Estimates, from a fitted model

# ML-estimated energy gap [eV]; ML-estimated tensile modulus [GPa]; ML-estimated energy of formation [eV per atom]; ML-estimated electronic dielectric constant; ML-estimated volume per atom [Å³/atom]
Cu₁.₉₆Zn₀.₉₁₀₈Be₀.₀₇₉₂Ge₀.₂₈Si₀.₇₄Se₄ | 1.85 77 -0.49 7.6 21
K₀.₀₁Ag₀.₉₉O | 1.13 54 -0.09 16.0 13.4
Ba₂.₇Ca₀.₃Dy₂O₅Cl₂ | 5.09 90 -3.4 3.63 19.9
PCu₂I₃O₁₁ | 2.64 58 -0.9 3.83 14.2
Hf0.83Ti0.0728V0.0822S2 | 1.28 61 -1.6 8.1 22
Mn3H2Ir3O10 | 0.82 130 -1.4 7.4 10.4
Li₂BaSiS₄ [I4̄2m] | 4.23 57 -1.6 4.39 22
Tl₃Ta₂AsO₁₁ | 3.20 90 -1.9 4.26 14.6
Ba3GaP2.2As0.8 | 1.00 57 -1.1 8.6 31
Cs₂MoBr₆ | 1.47 16 -1.4 3.85 34
NaHoNiP2O4 | 2.04 100 -2.3 4.49 13.8
ScTiAgO₄ | 2.96 120 -2.8 4.75 12.4
CaSnAg₂S₄ | 1.74 34 -0.8 6.1 23
Rb₂Al₂As₂S₇ | 2.72 24 -1.0 4.25 27
Ga₂Ag₂Te₃O | 1.25 42 -0.56 8.6 25
La₂HfTe₅ | 0.30 74 -1.5 13.5 30
InP₀.₄Sb₀.₆ | 0.39 66 -0.21 13.1 30
ZnCr₂Se₃.₈S₀.₂ | 1.32 90 -0.79 8.1 21
MgTi₂P₁.₈₅As₀.₁₅O₁₀ | 3.34 170 -2.9 3.46 11.6
KHfZnC₂N₅ | 3.70 70 -0.65 3.78 14.7
TlSbS₁.₆Se₀.₄ | 1.46 27 -0.34 10.1 27
C₁₂.₄Cs₀.₆H₉O [P2₁/c] | 2.37 12 -0.03 3.09 10.6
Al₂Tl₄Ga₄Te₉S₂ | 1.32 34 -0.54 8.7 30
BaPrTlSe₃ [Pnma] | 1.97 52 -1.8 6.7 32
Cs₄HgBi₂Te₆ | 0.99 20 -0.75 7.1 43
Ca2MoO6Sr | 2.84 150 -2.9 4.11 13.5
Na₆La₄S₉ | 3.30 57 -2.0 4.62 25
Zn0.94Ba0.06S | 3.46 80 -1.1 5.1 20
Ba0.95Sr0.05RuO3 | 0.27 130 -2.1 12.0 13.6
Sn₀.₃₈Ge₀.₆₂O₂ | 4.05 270 -2.0 3.74 10.7
PbMo0.62W0.38O4 | 3.50 64 -1.8 4.86 14.9
EuVS₄ | 1.13 49 -1.4 8.5 22